Machine-learning estimates, not calculations

With surrogate HSE06, we obtain for the Hf_Ge-C_i complex in alpha-quartz GeO2 in P3121 a binding energy of the +1 complex of 0.52 eV.

With estimated HSE06, we obtain for a nearest-neighbor pair of tellurium substituting for oxygen and a nitrogen atom occupying an oxygen site in θ-Al2O3 a defect-pair binding energy for N_O(0) + Te_O(+2) → N_O–Te_O(+2) of 1.86 eV.

With ML-predicted HSE06, we obtain for Ga on Zn's site next to Sn on Zn's site in wurtzite ZnO a complex binding energy for total charge +3 of -0.85 eV.

With estimated HSE06, we obtain for F on O's site next to Sn on Zr's site in m-ZrO2 a binding energy (positive if they attract) (F_O(+1) + Sn_Zr(0) → F_O–Sn_Zr(+1)) of 0.08 eV.

With ML-estimated HSE06, we obtain for the As_In substitutional defect adjacent to one O atom in place of a host P atom in zinc-blende InP a binding energy (positive if they attract) (Fermi level at the valence band's top) of -0.3 eV.

With ML-estimated HSE06, we obtain for a complex of Mg at a La site and substitutional Si on the O sublattice in rhombohedral LaAlO3 a binding energy (positive if they attract) (Fermi level at mid-gap) of 1.65 eV.

With ML-predicted HSE06, we obtain for Ge on the B sublattice in the first coordination shell of Zr occupying one B site in zinc-blende BAs a E_B (neutral) of -0.29 eV.

Calculations on Ga on the La sublattice adjacent to Zn at a site normally held by La in hexagonal La2O3 in P-3m1 with ML-estimated HSE06 yield a pair binding energy for a Fermi level at the conduction band's bottom of -0.19 eV.